# Learned estimates of DFT results (not calculations)

With ML-r2SCAN+rVV10, we obtain for SbF3 (C2/m) an effective mass of electrons of 1.23 mₑ.
Calculations on KBa2InTe3 (#20) with ML-r2SCAN+rVV10 yield a K0 of 23.5 GPa.
Calculations on ZnCl4·8H2O (C2/c) with ML-r2SCAN+rVV10 yield an effective mass of a hole (m*h) of 9.0 mₑ.
Calculations on CdNb4Sb4 (1 0 0) (#65) with ML-DFT-r2SCAN yield an energy of sulfur adsorption with the regularized-restored SCAN (r²SCAN) functional of -1.64 eV.
With ML-DFT-r2SCAN, we obtain for Cs2RbRhF6 (#225) an effective mass of electrons of 3.0 mₑ.
With ML-DFT-r2SCAN, we obtain for MoCrPt6 (#123) a K0 of 253 GPa.
With ML-r2SCAN and r2SCAN+rVV10, we obtain for Zn2InPS2 (#29) a low-frequency dielectric constant of 9.7.
With an ML model of a learned potential, we obtain for Sr23.1Si20.5O40.6N15.8 glass a mass density of 3.79 g/cm^3.
Calculations on CuFe8Pd7Te8O48 (0001) (#149) with ML-DFT-r2SCAN yield a surface energy per unit area of 0.87 J m⁻².
Calculations on Y15Ti16Ni24P5 (#155) with ML-DFT-r2SCAN yield an E_f of -0.61 eV atom⁻¹.
Calculations on amorphous Fe49Al43Ta8 oxide with ML-r2SCAN with HSE06's shift (remark: a learned potential made the glass; this method failed a lab check) yield a predicted Tauc gap of 4.17 eV.
With ML-DFT-HSE06, we obtain for Rb3Mo2Cl9 (#194) a predicted band-gap energy of 3.58 eV.
With ML-DFT-r2SCAN, we obtain for Nb3Co on amorphous SiO2 (remark: a learned potential made the glass; this method failed a lab check) an effective metal work function of 3.93 eV.
Calculations on RbInTe2 (#122) with ML-r2SCANh yield an electronic contribution to the dielectric constant of 5.47.
Calculations on a largely disordered Ta3Be/a-Al2O3 gate stack with ML-DFT-r2SCAN (remark: a learned potential made the glass) yield a work of separation with slabs frozen at the interface geometry of 3.63 J m⁻².
With ML-DFT-r2SCAN, we obtain for KCaBO3 (#12) an effective mass of electrons of 0.57 mₑ.
Calculations on F-43m InP(110) on I4/mmm Rb2HgO2(001) with ML-r2SCAN+rVV10 with HSE06 band edges yield a valence band discontinuity ΔEv (positive if higher in InP) of -0.79 eV.
With ML-r2SCAN+rVV10 with HSE06 band edges, we obtain for AgGaS2(110)/InGaP2(100) [zincblende (110)] a valence band discontinuity ΔEv (positive if higher in AgGaS2) of -0.65 eV.
With ML-r2SCAN+rVV10, we obtain for BaMg2Sb2(0001) with a LaAsTe(001) overlayer (remark: this method failed a lab check) an ideal work of separation (W_sep) of 0.84 J m⁻².
Calculations on Co2Ge5 (0001) (#164) with an ML model of the study of adsorption in HSE06+D4 (starting from r2SCAN+rVV10's structures) yield an adsorption energy of sulfur from HSE06 with the D4 dispersion correction of -0.25 eV.
With ML-r2SCAN+rVV10, we obtain for amorphous Co57Ge23In20 oxide (remark: a learned potential made the glass) a Young modulus of 96 GPa.
Calculations on Mn3B8Mo (#139) with ML-r2SCAN, from the Fermi surface yield a mean intraband plasma frequency of 3.09 eV.
Calculations on Al hopping between interstitial positions in AlV2GeN (#12) (path: the easiest) with ML-r2SCAN on a learned potential's paths yield a diffusion energy barrier of 0.53 eV.
Calculations on Rb4Na3Pd2I13O37 (P-1) with ML-DFT-r2SCAN yield an effective mass of a hole (m*h) of 20.0 mₑ.
With ML-DFT-r2SCAN, we obtain for ScGa2N3 (#138) (at 300 K) a lattice thermal conductivity without isotope scattering of 47 W/(m·K).
Calculations on Sb-site Te in CaAgSb (#62) with ML-r2SCAN with HSE06 band edges (remark: further charges may be stable) yield a trap level Et − Ev (0/+) of 0.37 eV.
With ML-DFT-r2SCAN, we obtain for SrRhAuAl5 (#44) a predicted band-gap energy of 0.00 eV.
Calculations on GeNiAs2 (10-10) (#164) with an ML model of the study of adsorption in HSE06+D4 (starting from r2SCAN's structures) yield a H2O adsorption energy (HSE06+D4) of -0.36 eV.
With ML-r2SCAN+rVV10, we obtain for the Li(110)–Mo2N(001) (anti-anatase structure) interface (remark: this method failed a lab check) a separation work of 2.18 J m⁻².
Calculations on amorphous SiO2/HfO2 with an oxide layer of 50% In and 50% Ca with ML-DFT-r2SCAN (remark: a learned potential made the glass; this method failed a lab check; the HfO2 is largely crystalline) yield a Vth shift of -0.581 V.
With ML-r2SCAN with HSE06 band edges, we obtain for Zn-site Li in ZnS (#160) (remark: further charges may be stable) a trap level Et − Ev (-/0) of 0.29 eV.
With ML-r2SCAN+rVV10, we obtain for the NbN(100)–1L TiS3 interface an unrelaxed interfacial cleavage energy of 2.42 J m⁻².